Surrogate-model predictions

Compound	Functional	Remark	Work of separation [J/m²]
Se(10-10) [P3121] on NaN3(11-20) [R-3m]	ML-predicted r2SCAN+rVV10	-	0.22
Ir2Si(010) [Pnma] on ZrPtGe(100) [Pnma]	ML-predicted r2SCAN+rVV10	-	4.39
Ti2InN(10-10) [P63/mmc] on TaN(10-10) [P-6m2]	ML-predicted r2SCAN+rVV10	-	2.11
Mg(0001) on ZrO2-ended BaZrO3(001) (cubic perovskite structure)	ML-predicted r2SCAN+rVV10	this method failed a lab check: a work of adhesion's change between two substrates	0.71
TiSi2(001) [Fddd] on MgV2O6(001) [C2/m]	ML-predicted r2SCAN+rVV10	this method failed a lab check: work of separation	1.35
NbGa3(101) [I4/mmm] on In(110) [I4/mmm]	ML-predicted r2SCAN+rVV10	-	1.95
P6/mmm YbSi2(10-11) on Fm-3m Ac(111)	ML-predicted r2SCAN+rVV10	-	1.89
Ba3As2O8(0001) [R-3m] on Ga2O3(0001) [R-3c]	ML-predicted r2SCAN+rVV10	-	1.3
Fm-3m ThSe(100) on Im-3m Fe(100)	ML-predicted r2SCAN+rVV10	-	2.71
Pd2Si(10-10) [P-62m] on CuTe(001) [Pmmn]	ML-predicted r2SCAN+rVV10	-	0.94
NbAu2(10-10) [P6/mmm] on HfB2(0001) [P6/mmm]	ML-predicted r2SCAN+rVV10	-	5.96
Si(111) [Fd-3m] on RbTmO2(10-11) [R-3m]	ML-predicted r2SCAN+rVV10	-	0.79